Machine-learned estimates follow: all values approximate what the named method would give, and none is a calculation or measurement. Some random noise has been added.

Here the relaxed film-substrate work of separation for a layer of Cd(0001) on a substrate of B-terminated ScB2(11-21) (aluminium diboride structure) with 3.6 atoms of magnesium per square nanometre sandwiched between them (remark: not checked against measurements) is given by surrogate r2SCAN as 1.0 J m⁻².
At the surrogate r2SCAN level, the impurity-modified work of separation for Ni(001) on In2O3(110) (bixbyite structure) with carbon at an areal density of 11.0 nm^-2 between them (remark: not checked against measurements) is 1.4 J m⁻².
Method: surrogate r2SCAN+rVV10; property: relaxed work of separation (impurity left on the energetically preferred surface); structure: Pd(001) deposited over 13.6 atoms of chlorine per square nanometre on MoC(10-10) (tungsten carbide structure) (remark: this method has passed no lab check, and failed one on pairs that react); value: 2.1 J m⁻².
The work of adhesion (energy per area to part the interface into relaxed surfaces, leaving the impurity where the energy is lower) obtained with surrogate r2SCAN+rVV10 for a film of Ni(111) on N-terminated Ta2N(-12-11) (ε-Fe2N structure) with a sheet density of 4.9e14 sulfur atoms per cm² at the interface (remark: this method has passed no lab check, and failed one on pairs that react) is 1.91 J m⁻².
We consider the Al(111)/MgB-terminated MgB2(10-14) (aluminium diboride structure) stack with 0.81 ML of chlorine between the layers (remark: not checked against measurements), for which the surrogate r2SCAN work of separation (relaxed, with the impurity staying on whichever surface gives the lower energy) is 1.4 J m⁻².
For the film-substrate work of separation (including relaxation, with the impurity remaining on the surface where it is more stable) for Au(111) on RuO2(110) (rutile structure) with oxygen at a coverage of 1/3 ML where the two meet (remark: not checked against measurements), the surrogate r2SCAN value is 0.5 J m⁻².
For the relaxed adhesion energy (work per area to split the interface, minimized over which surface keeps the impurity) for an overlayer of Pd(111) on VB(111) (CrB structure) with 0.19 ML of boron at the buried interface (remark: not checked against measurements), the surrogate r2SCAN value is about 3.5 J m⁻².
